Rough figures, taken from calculations and perturbed at random.

At the approximate r2SCAN (Ansatz, relaxing) level, the per-defect segregation energy for the Σ19(331) Cu GB with S_i (site 1, supercell ×3) is about -0.9 eV.
Using approximate HSE06, we find that the binding energy (positive if bound) for neutral pair from neutral constituents for Sc on Ti's site next to Sc on Ti's site in tetragonal SrTiO3 (I4/mcm) (remark: sensitive to the host's soft mode; the perfect host can distort, which the reference lacks) is about 0.33 eV.
The impurity segregation energy from the bulk for substitutional Al on Si site 5 (7 Ti and 1 Si neighbors) in the film of the amorphous Ti₀.₅₀Si₀.₅₀/Si contact (sample 9), according to approximate HSE06 with spin–orbit coupling, is -0.6 eV.
For antimony interstitial migration in tetragonal O2 Ti1 (P4₂/mnm, rutile, net charge +5) (remark: r2SCAN's barrier changed by -0.58 eV from the smaller supercell to the larger, so it may not be converged in the cell's size), the upper bound on the 3D migration barrier expected from approximate r2SCAN is 2.44 eV.
With exchange and correlation described by approximate r2SCAN+rVV10 with HSE06 band edges, the Ev(ZnO) - Ev(InVO₄) for the hexagonal ZnO(112̄0)/orthorhombic InVO₄(011) heterojunction is about 0.97 eV.
The Schottky barrier Φn for a Ta₂Ni contact on 3C-SiC(110) (remark: this method failed its lab check), according to approximate r2SCAN with HSE06 band edges, is about -0.2 eV.
In the case of the 2D heterostructure BiITe/In2Se3-tet (remark: this method failed a lab check: barrier for holes), the Ev(In₂Se₃-tet) - Ev(BiITe) from approximate r2SCAN+rVV10 with HSE06 band edges is 0.60 eV.
